Neural-network predictions for possibly hypothetical materials (not calculations):

amorphous Al0.64Hf0.32Ta0.04O1.7
functional: ML-r²SCAN+rVV10
remark: a learned potential made the glass
Young's modulus E: 154 GPa

amorphous Fe26H74 at 1.738 g/cm³
functional: ML-r²SCAN+rVV10
remark: a learned potential made the glass
Young's modulus E: 81 GPa

amorphous Hf0.84Y0.12Al0.04O1.92
functional: ML-r²SCAN+rVV10
remark: a learned potential made the glass
Young's modulus E: 147 GPa

amorphous N24Ti69Zr7
functional: ML-DFT (r2SCAN)
remark: a learned potential made the glass; the modulus is about 15% above a fully relaxed glass's
Young's modulus E: 152 GPa

amorphous N78Ge14Si8 oxide
functional: ML-r²SCAN+rVV10
remark: a learned potential made the glass
Young's modulus E: 39.2 GPa

amorphous B3Co68Cu26Zr3
functional: ML-DFT (r2SCAN)
remark: a learned potential made the glass; the modulus is about 15% above a fully relaxed glass's
Young's modulus E: 133 GPa

amorphous Si87La13 oxynitride with 17% N
functional: ML-r²SCAN+rVV10
remark: a learned potential made the glass
Young's modulus E: 88 GPa

amorphous Ca23Ga36Te41
functional: ML-r²SCAN+rVV10
remark: a learned potential made the glass
Young's modulus E: 39.0 GPa

amorphous Si59B27O14 at 2.314 g/cm³
functional: ML-r²SCAN+rVV10
remark: a learned potential made the glass
Young's modulus E: 125 GPa

amorphous As24S55Sb21
functional: ML-r²SCAN+rVV10
remark: a learned potential made the glass
Young's modulus E: 17.5 GPa

amorphous Ge3Sb17Te80
functional: ML-r²SCAN+rVV10
remark: a learned potential made the glass
Young's modulus E: 20.4 GPa

amorphous Ti0.5Zn0.29Ta0.21O1.815
functional: ML-r²SCAN+rVV10
remark: a learned potential made the glass
Young's modulus E: 107 GPa

amorphous C50B18N17H15 at 1.892 g/cm³
functional: ML-r²SCAN+rVV10
remark: a learned potential made the glass
Young's modulus E: 150 GPa

amorphous LaHfOxNy (La:Hf = 91:9, O:N = 35:65)
functional: ML-r²SCAN+rVV10
remark: a learned potential made the glass
Young's modulus E: 66 GPa

amorphous Nb0.37Ta0.34Hf0.29O2.355
functional: ML-r²SCAN+rVV10
remark: a learned potential made the glass
Young's modulus E: 91 GPa

amorphous Al0.82Y0.18O1.5
functional: ML-r²SCAN+rVV10
remark: a learned potential made the glass
Young's modulus E: 141 GPa

amorphous Co85Ti9P6 oxide
functional: ML-r²SCAN+rVV10
remark: a learned potential made the glass
Young's modulus E: 103 GPa

amorphous Ge34In19Se37Te10
functional: ML-r²SCAN+rVV10
remark: a learned potential made the glass
Young's modulus E: 34.5 GPa

amorphous Mo56N44
functional: ML-DFT (r2SCAN)
remark: a learned potential made the glass; the modulus is about 15% above a fully relaxed glass's
Young's modulus E: 216 GPa

amorphous AlCaGeOxNy (Al:Ca:Ge = 62:24:14, O:N = 50:50)
functional: ML-r²SCAN+rVV10
remark: a learned potential made the glass
Young's modulus E: 142 GPa

amorphous Ge30S53Sb17
functional: ML-r²SCAN+rVV10
remark: a learned potential made the glass
Young's modulus E: 25.9 GPa

amorphous Sb26Se55Te19
functional: ML-r²SCAN+rVV10
remark: a learned potential made the glass
Young's modulus E: 19.4 GPa

amorphous Hf43Ti32Pb25 oxide
functional: ML-r²SCAN+rVV10
remark: a learned potential made the glass
Young's modulus E: 90 GPa

amorphous C92N5Te3 (2.926 g/cm3)
functional: ML-r²SCAN+rVV10
remark: a learned potential made the glass
Young's modulus E: 554 GPa